At the ML-r2SCAN+U shifted to the HSE06 gap level, Ho3TbO6 [R-3] shows a V-number of 46.5. At the ML-r2SCAN+rVV10 shifted to the HSE06 gap level, S14H15ClN2 [P-1] shows a V-number of 17.6.